# Neural-network predictions for materials that may not exist

Q: What does ML-r2SCANh give for GaSb3O6 [Cmc21, No. 36] (remark: without LO-TO splitting)?
A: The highest Γ-point phonon frequency is 769 cm-1.